ML estimates for known or invented materials (not calculations):

Within ML-r2SCAN meta-GGA, paired Sn-on-C and C-on-Sn antisites in Sc4Sn2C in I4/mmm (charge: 0) is found to have a close anti-site pair energy of 5.65 eV.
Paired Hf-on-Pt and Pt-on-Hf antisites in Pt2Hf3 in C2/m (charge: 0) was studied in ML-r2SCAN meta-GGA, where its close anti-site pair energy equals 2.43 eV.
Paired Zr-on-Os and Os-on-Zr antisites in Zr3Os2Pb3O2 in Cmcm (charge: 0) was studied in ML-r2SCAN meta-GGA, where its close anti-site pair energy equals 3.12 eV.
Se and Sr on each other's sites in SrSe in Pnma (charge: 0) was studied in ML-r2SCAN+rVV10, where its close anti-site pair energy equals 7.74 eV.